Surrogate-model predictions

bcc vanadium(100) on top of tetragonal manganese(II) fluoride (110) by ML-r2SCAN+rVV10 (remark: this method failed a lab check: work of separation) -> ideal work of separation (W_sep) 2 J m⁻²
cubic TiRu(100) on top of cubic indium antimonide (110) by ML-r2SCAN+rVV10 (remark: this method failed a lab check: work of separation) -> ideal work of separation (W_sep) 2.6 J m⁻²
WC-type zirconium monotelluride (10-11) on top of hexagonal vanadium aluminum carbide (0001) by ML-r2SCAN+rVV10 -> ideal work of separation (W_sep) 3.4 J m⁻²
thallium(0001)/W-terminated ditungsten boride (001) (CuAl2 type) by ML-r2SCAN+rVV10 (remark: this method has passed no lab check, and failed one on pairs that react) -> separation work 2.2 J m⁻²